Predictions of a model fitted to DFT (not calculations).

CeAgKF₆ (P312, #149) by ML-r²SCAN shifted to the HSE06 gap → onset of direct absorption at 10 per μm 3.27 eV
ZnGdCsF₆ (P2₁/m, #11) by ML-r²SCAN shifted to the HSE06 gap → onset of direct absorption at 10 per μm 9.29 eV
MnTiO4 (Cccm) by ML-r²SCAN+U shifted to the HSE06 gap → onset of direct absorption at 10 per μm 3.64 eV
RbGaPo (Pmma) by ML-r²SCAN shifted to the HSE06 gap+SOC → onset of direct absorption at 10 per μm 1.28 eV
Cd₃NaRbO₄ (Cm, #8) by ML-r²SCAN shifted to the HSE06 gap → onset of direct absorption at 10 per μm 2.69 eV
ScZnCu₃S₄ (P4̄3m, #215) by ML-r²SCAN shifted to the HSE06 gap → onset of direct absorption at 10 per μm 3.44 eV
BaCsB₃O₆ (P321, #150) by ML-r²SCAN shifted to the HSE06 gap → onset of direct absorption at 10 per μm 7.77 eV
Zn₂Ge₄O₉ (P3̄c1, #165) by ML-r²SCAN+U shifted to the HSE06 gap → onset of direct absorption at 10 per μm 3.39 eV
WCa₂MgN₄ (Pbca, #61) by ML-r²SCAN shifted to the HSE06 gap → onset of direct absorption at 10 per μm 4.23 eV
MoHf₄O₁₀ (I4/m, #87) by ML-r²SCAN+U shifted to the HSE06 gap → onset of direct absorption at 10 per μm 4.15 eV
CrPuRb₂B₃H₁₇ (P1̄, #2) by ML-r²SCAN shifted to the HSE06 gap → onset of direct absorption at 10 per μm 4.28 eV
BaCaGeGaO₅ (C2, #5) by ML-r²SCAN+U shifted to the HSE06 gap → onset of direct absorption at 10 per μm 4.31 eV
BeCaF₄ (Pnma, #62) by ML-r²SCAN shifted to the HSE06 gap+SOC → onset of direct absorption at 10 per μm 10.16 eV
C₁₀H₁₂Br₂O₄Zn (P2/c, #13) by ML-r²SCAN+rVV10 shifted to the HSE06 gap → onset of direct absorption at 10 per μm 4.95 eV
Rh₂CuKO₄ (P3̄m1, #164) by ML-r²SCAN+U shifted to the HSE06 gap → onset of direct absorption at 10 per μm 3.19 eV
Pd₁₂Rb₇CsS₁₆ (P1̄, #2) by ML-r²SCAN+rVV10 shifted to the HSE06 gap → onset of direct absorption at 10 per μm 2.55 eV
Co₂Zr₃SbP₆O₂₄ (P1, #1) by ML-r²SCAN+U shifted to the HSE06 gap → onset of direct absorption at 10 per μm 4.80 eV
HgAgO (P2₁/c, #14) by ML-r²SCAN+rVV10 shifted to the HSE06 gap → onset of direct absorption at 10 per μm 2.33 eV
Ir₈Se₄SCl₈O₃ (C2, #5) by ML-r²SCAN+rVV10 shifted to the HSE06 gap → onset of direct absorption at 10 per μm 2.46 eV
Y₁₀Sr₆Ra₉S₃₀ (P1, #1) by ML-r²SCAN+rVV10 shifted to the HSE06 gap → onset of direct absorption at 10 per μm 3.83 eV
Sr₂RbIO₆ (Pnnm, #58) by ML-r²SCAN shifted to the HSE06 gap → onset of direct absorption at 10 per μm 5.90 eV
C₆H₅O₅ (Cc, #9) by ML-r²SCAN+rVV10 shifted to the HSE06 gap → onset of direct absorption at 10 per μm 4.27 eV
Al₃MgNa₃Rb₆H₂₀ (P3̄m1, #164) by ML-r²SCAN shifted to the HSE06 gap → onset of direct absorption at 10 per μm 5.52 eV
FeCuTl₂Br₆ (I4/mmm, #139) by ML-r²SCAN+U+rVV10 shifted to the HSE06 gap → onset of direct absorption at 10 per μm 1.42 eV
LuI₃O₉ (P2₁/c, #14) by ML-r²SCAN shifted to the HSE06 gap → onset of direct absorption at 10 per μm 5.27 eV
C₁₀H₁₇Cl₅ORuS₂ (P1̄, #2) by ML-r²SCAN+rVV10 shifted to the HSE06 gap → onset of direct absorption at 10 per μm 4.56 eV
GaTiSc₂O₆ (C2/m, #12) by ML-r²SCAN shifted to the HSE06 gap → onset of direct absorption at 10 per μm 3.82 eV
Ta₆Mn₃O₁₁ (P3̄m1, #164) by ML-r²SCAN+U shifted to the HSE06 gap → onset of direct absorption at 10 per μm 2.28 eV
SnTiTlBr₆ (P4₁, #76) by ML-r²SCAN+U+rVV10 shifted to the HSE06 gap → onset of direct absorption at 10 per μm 2.98 eV
Cs3SmAs2S8 (P21/c) by ML-r²SCAN+rVV10 shifted to the HSE06 gap → onset of direct absorption at 10 per μm 3.78 eV
NiMg2Al2N4 (Cm) by ML-r²SCAN shifted to the HSE06 gap → onset of direct absorption at 10 per μm 2.37 eV
Ti₂Ra₃O₇ (I4/mmm, #139) by ML-r²SCAN shifted to the HSE06 gap → onset of direct absorption at 10 per μm 4.12 eV